Estimates for ideal, clean interfaces

## P6_3/mmc Nb2AlC (0001)/R-3m molybdenum diboride (10-14) interface
estimated r2SCAN+rVV10 results
work of separation: 5.07 J/m²

## Pm-3m Ti3AlC (111)/Fm-3m lanthanum dihydride (111) interface
estimated r2SCAN+rVV10 results
work of separation: 2.38 J/m²

## I4/mmm molybdenum disilicide (110)/Fm-3m zirconium nitride (100) interface
estimated r2SCAN+rVV10 results
work of separation: 2.39 J/m²

## Fm-3m lead (111)/Pm-3m Sc3InN (111) interface
estimated r2SCAN+rVV10 results
work of separation: 1.88 J/m²

## F-43m beryllium sulfide (110)/Ia-3 indium oxide (110) interface
estimated r2SCAN+rVV10 results
work of separation: 2.25 J/m²

## Au(111) on Ta2C(0001) (anti-CdI2 structure)
estimated r2SCAN+rVV10 results
remark: this method has passed no lab check, and failed one on pairs that react
work of separation: 4.14 J/m²

## Pa-3 palladium diarsenide (100)/P4/mmm NbRu (101) interface
estimated r2SCAN+rVV10 results
work of separation: 3.2 J/m²

## Pbcn W2C(010) on I4/mcm Hf2Ge(112)
estimated r2SCAN+rVV10 results
work of separation: 5.32 J/m²

## I41/amd ThSiO4(100) on P42/nmc ZrO2(101)
estimated r2SCAN+rVV10 results
work of separation: 1.8 J/m²

## Fm-3m palladium (110)/P-3m1 discandium carbide (01-11) interface
estimated r2SCAN+rVV10 results
work of separation: 3.72 J/m²

## P4/mmm CoPt (001)/P4/mmm CuAu (101) interface
estimated r2SCAN+rVV10 results
work of separation: 3.28 J/m²

## P63/mmc Ho(0001) on Pnma PtSi(100)
estimated r2SCAN+rVV10 results
work of separation: 4.08 J/m²

## F-43m BeTe(110) on P-4m2 AlInP2(112) [zincblende (110)]
estimated r2SCAN+rVV10 results
work of separation: 1.58 J/m²

## Im-3m chromium (110)/Cmcm Pd3S (001) interface
estimated r2SCAN+rVV10 results
work of separation: 3.63 J/m²

## Fm-3m calcium oxide (100)/P6_3mc magnesium telluride (11-20) interface
estimated r2SCAN+rVV10 results
work of separation: 0.52 J/m²

## film of lead (111) on wolframite-structured magnesium tungstate (010)
estimated r2SCAN+rVV10 results
remark: this method failed a lab check: a work of adhesion's change between two substrates
work of separation: 0.39 J/m²

## Pbcn divanadium carbide (010)/Pm-3m TiRe (111) interface
estimated r2SCAN+rVV10 results
work of separation: 5.86 J/m²

## P-3m1 praseodymium(III) oxide (0001)/R-3m KDyS2 (0001) interface
estimated r2SCAN+rVV10 results
work of separation: 0.42 J/m²

## P6_3/mmc Pt2B (0001)/P-3m1 CaMg2Sb2 (0001) interface
estimated r2SCAN+rVV10 results
remark: this method failed a lab check: work of separation
work of separation: 2.21 J/m²

## Cmcm NbB(010) on I4/mmm Ba2SnO4(001)
estimated r2SCAN+rVV10 results
remark: this method failed a lab check: work of separation
work of separation: 1.32 J/m²

## C2/m arsenic telluride (001)/R-3m RbLuSe2 (0001) interface
estimated r2SCAN+rVV10 results
work of separation: 0.38 J/m²

## I4/mcm titanium diantimonide (112)/P6_3/mmc scandium oxysulfide (0001) interface
estimated r2SCAN+rVV10 results
remark: this method failed a lab check: work of separation
work of separation: 0.55 J/m²

## Pnna bismuth tantalate (010)/C2/c tin niobate (001) interface
estimated r2SCAN+rVV10 results
work of separation: 0.61 J/m²

## P4/nmm barium hydride chloride (001)/Fm-3m rubidium fluoride (100) interface
estimated r2SCAN+rVV10 results
work of separation: 0.24 J/m²

## Fm-3m PtSn2 (110)/P-3m1 silver subfluoride (01-11) interface
estimated r2SCAN+rVV10 results
work of separation: 1.2 J/m²

## P6_3/mmc dysprosium (10-10)/P6_3/mmc niobium gallium carbide (0001) interface
estimated r2SCAN+rVV10 results
work of separation: 3.16 J/m²

## Pnma Ru2Si (010)/Pm-3m FeCo (110) interface
estimated r2SCAN+rVV10 results
work of separation: 4.62 J/m²

## P6_3/mmc palladium monotelluride (0001)/Im-3m tungsten (110) interface
estimated r2SCAN+rVV10 results
work of separation: 3.44 J/m²

## Fm-3m iridium (100)/P4_2/mnm magnesium antimonate (001) interface
estimated r2SCAN+rVV10 results
remark: this method failed a lab check: work of separation
work of separation: 3.07 J/m²

## Im-3m molybdenum (100)/Pmn2_1 Cu2CdSiSe4 (010) interface
estimated r2SCAN+rVV10 results
remark: this method failed a lab check: work of separation
work of separation: 2.55 J/m²

## Pnma iron carbide (110)/Fm-3m potassium selenide (111) interface
estimated r2SCAN+rVV10 results
remark: this method failed a lab check: work of separation
work of separation: 0.79 J/m²

## I4/mmm NbGa3 (001)/R-3m diyttrium carbide (0001) interface
estimated r2SCAN+rVV10 results
work of separation: 2.79 J/m²